Values estimated by a neural network for possibly hypothetical materials (not first-principles results)

compound; space group; functional; formation energy [eV per atom]
Cr4Ga2CN; P-3m1, #164; ML-r²SCAN; -0.3